Rough figures, taken from calculations and perturbed at random

## bulk 2H-WSe2, vacant W site beside Mo in place of one W atom
approximate HSE06 results
-1/-2 level below the conduction band minimum: 0.57 eV

## zircon (ZrSiO4), N on O's site
approximate HSE06 results
transition level below conduction band (0/-1): 4.29 eV

## diamond cubic Si in Fd-3m, missing Si atom
approximate HSE06 results
remark: the host may rearrange around v_Si(-2)
-1/-2 thermodynamic level below the CBM: 0.03 eV